Surrogate-model predictions

cubic Ir(110)/ζ-Fe2N-type V2C(110) was studied in ML-r2SCAN+rVV10, where its work of separation W_sep equals 6.9 J/m^2.
Within ML-r2SCAN+rVV10, Fe2P-type Pd2Si(11-21)/D8m W5Si3(101) is found to have a work of separation W_sep of 3.5 J/m^2.